Neural-network predictions (not simulated directly).

According to ML-DFT (r2SCAN), LaBaSbO5 (P2_1) has an enthalpy of formation of -2.72 eV/atom.
According to ML-DFT (PBEsol), Mo3GeMg5 (Fmm2) has an enthalpy of formation of 0.05 eV/atom.